According to ML-r2SCAN+rVV10 with HSE06 band edges, Pbcn W2C(010) on Fmmm Cs2P3(001) (remark: this method failed a lab check) has an electron barrier of 1.40 eV.
At the ML-r2SCAN+rVV10 with HSE06 band edges level, P-6m2 WN(0001) on I4/mmm Ba2ZrO4(001) (remark: this method failed a lab check) shows an electron barrier of 0.66 eV.
According to ML-r2SCAN+rVV10 with HSE06 band edges, a bcc W(100) contact on tetragonal InGaSb$_2$(100) [zincblende (110)], lattice match 3 (remark: this method failed a lab check) has an electron barrier of -0.01 eV.
At the ML-r2SCAN+rVV10 with HSE06 band edges level, a η′-Cu$_6$Sn$_5$(110) contact on orthorhombic ScAlN$_2$(100) [wurtzite (11-20)] (remark: this method failed a lab check) shows an electron barrier of 2.11 eV.
At the ML-r2SCAN+rVV10 with HSE06 band edges level, an orthorhombic NiGe(001) contact on rhombohedral RbHoSe$_2$(0001) (remark: this method failed a lab check; 4f levels left out) shows an electron barrier of 2.55 eV.
According to ML-r2SCAN+rVV10 with HSE06 band edges, a cubic PtAl(110) contact on rock-salt MgO(100), lattice match 2 (remark: this method failed a lab check) has an electron barrier of 3.00 eV.
At the ML-r2SCAN+rVV10 with HSE06 band edges level, a cubic ScAl$_3$(110) contact on trigonal CaZn$_2$As$_2$(0001) (remark: this method failed a lab check) shows an electron barrier of 0.78 eV.
At the ML-r2SCAN+rVV10 with HSE06 band edges level, C2/m TiO(001) on R-3m TlSbTe2(01-12), fit 2 (remark: this method failed a lab check) shows an electron barrier of -0.10 eV.